crystal, symmetry, functional, result
hexagonal AlAuZr, "P-62m, #189", ML-r²SCAN, ωp 1.59 eV
La10Si6Ge15O5, P-42m, ML-r²SCAN, ωp 2.82 eV
cubic InLi2Ni, "F-43m, #216", ML-r²SCAN, ωp 6.67 eV
hexagonal CuNb4Se8, "P6_3/mmc, #194", ML-r2SCAN+rVV10, ωp 1.93 eV
orthorhombic Ni5Y3, "Cmcm, #63", ML-r²SCAN, ωp 2.56 eV
monoclinic Al2CoFeZr, "P2/m, #10", ML-r²SCAN, ωp 2.31 eV
orthorhombic Ge3In2Pd, "Imm2, #44", ML-r²SCAN, ωp 4.63 eV
tetragonal Cu2P6Sc3, "I4/mmm, #139", ML-r²SCAN, ωp 4.75 eV
monoclinic CaIn2Zn3, "C2/c, #15", ML-r2SCAN+rVV10, ωp 4.77 eV
tetragonal BiCoLa2Mg, "P4/mmm, #123", ML-r2SCAN+rVV10, ωp 3.63 eV
hexagonal Ag2GaTa, "P6_3/mmc, #194", ML-r²SCAN, ωp 3.99 eV
rhombohedral Ba6Ca3Ga9In4Sn8, "R3m, #160", ML-r²SCAN, ωp 2.27 eV
Ti5Ru2Te2, Cmce, ML-r2SCAN+rVV10, ωp 1.60 eV
Y6CrP2Sb3, C2/m, ML-r²SCAN, ωp 1.79 eV
tetragonal AuGe4Ru5, "P4/mmm, #123", ML-r²SCAN, ωp 5.39 eV
orthorhombic AlBa2Ge4HoZn, "Cmcm, #63", ML-r²SCAN, ωp 2.63 eV
tetragonal CoTaTi2, "P4/mmm, #123", ML-r²SCAN, ωp 4.45 eV
Ti3Pt3Ge2Si, P-62m, ML-r²SCAN, ωp 1.77 eV
orthorhombic Au3Zn5, "Cmmm, #65", ML-r²SCAN, ωp 8.26 eV
tetragonal Ca2MgSn8, "P4/mmm, #123", ML-r²SCAN, ωp 5.30 eV
BaSc5Al6, Cmmm, ML-r²SCAN, ωp 3.04 eV
monoclinic AgLa2NiZn, "P2_1/m, #11", ML-r²SCAN, ωp 2.78 eV
monoclinic Ca8In2Pt, "C2/m, #12", "ML-r2SCAN, from the Fermi surface", mean plasma frequency 2.08 eV
orthorhombic AlFe2Y2, "Immm, #71", ML-r²SCAN, ωp 2.35 eV